Estimates, from a fitted model

For each compound: ML-estimated hardness [GPa]; ML-estimated fusion temperature [K]
cubic Nb3SiPb (space group #221), 7.0 1900
BaGa2Si2, 4.7 1200
CeCuP2, 5.1 1600
V5W3, 5.2 2400
Sn4PbTe3, 0.8 770
HfNiZr, 6.5 1500
Cu0.7Pd1.3, 1.9 1500
cubic Ir0.989Pt0.009Os0.01Sb0.993S0.993 (space group #198), 13 1800
Ga0.36Hg0.64Pt, 3.7 1200
orthorhombic EuHoCuS3 (space group #62), 2.3 1500
LaN0.8836V0.0564 (space group Fm-3m), 9 2100
orthorhombic Rh0.978Ru0.026Pt0.006Ni0.006As0.98P0.02 (space group #62), 7.2 1400
Ba0.95Sr0.05F2, 1.3 1600
GeV, 7.2 1600
KCoNiPt, 3.0 1200
TiMo2C2N, 21 2500